Surrogate-model predictions (not calculations)

Compound; Symmetry; System; Method; Remark; Valence band maximum below the vacuum level [eV]
Si5O(AsO4)6; P-31c, No. 163; (2-1-12) surface, from the bulk band edges; ML-HSE06; -; 10.03
Bi2Ge2Se5; P-3m1, No. 164; (01-13) surface, from the bulk band edges; ML-r2SCAN+rVV10; -; 4.89
Sm(SeO3)Cl; Pnma; (001) surface, from the bulk band edges; ML-r2SCAN; 4f levels left out; 7.71
Pb9O4F10; P4/n, No. 85; (001) surface, from the bulk band edges; ML-r2SCAN+rVV10; -; 5.98
lanthanum orthoborate; P21/m, No. 11; (11-1) surface, from the bulk band edges; ML-r2SCAN; -; 6.22
SrY2Te4; Cmcm, No. 63; (010) surface, from the bulk band edges; ML-r2SCAN+rVV10; -; 4.50
K2MgCl4; Pbam, No. 55; (111) surface, from the bulk band edges; ML-r2SCAN; -; 6.75
FeAl7Se12; R-3, No. 148; (0001) surface, from the bulk band edges; ML-r2SCAN; -; 6.14
C4H8ClNO2S; P21/c, No. 14; (010) surface, from the bulk band edges; ML-r2SCAN; -; 6.32
LiAl4O5(OH)3; Pm, No. 6; (001) surface, from the bulk band edges; ML-r2SCAN; -; 5.84
K2BaCeSe4; P2/m, No. 10; (001) surface, from the bulk band edges; ML-r2SCAN; -; 2.92
MgCd5As4; Pbca; (010) surface, from the bulk band edges; ML-HSE06; -; 4.88